Surrogate-model predictions for real and hypothetical materials.

When a (001)-oriented surface of tetragonal Ba1 P2 Si1 (P4_12_12, No. 92) (from the bulk band edges) is calculated with ML-r2SCAN, the ionisation energy is 4.54 eV.